Machine-learning estimates, not calculations

Calculations on the (Ca<sub>Hf</sub> + K<sub>i</sub>) complex in monoclinic hafnium(IV) oxide with surrogate HSE (remark: shallow levels aren't counted) yield a (+1/−1) thermodynamic transition level above the valence band edge of 1.01 eV.

Calculations on the (Ge<sub>C</sub> + In<sub>Si</sub>) complex in 3C-carborundum with ML-HSE (remark: shallow levels aren't counted) yield a (0/−1) thermodynamic transition level below the conduction band edge of 1.09 eV.